Estimates for ideal, clean interfaces

Sr(0001) (P63/mmc)/LaCu2(0001) (P6/mmm) interface by ML-predicted r2SCAN+rVV10 -> interfacial work of separation 2.29 J m-2
LiAlSi(110) (F-43m)/Ge(100) (Fd-3m) interface by ML-predicted r2SCAN+rVV10 -> interfacial work of separation 1.67 J m-2
film of Ba(110) on TiO2-terminated BaTiO3(001) (cubic perovskite type) by ML-predicted r2SCAN+rVV10 (remark: this method failed a lab check: a work of adhesion's change between two substrates) -> interfacial work of separation 2.33 J m-2
In(110) (I4/mmm)/Li3NbO4(110) (I-43m) interface by ML-predicted r2SCAN+rVV10 (remark: this method failed a lab check: work of separation) -> interfacial work of separation 0.51 J m-2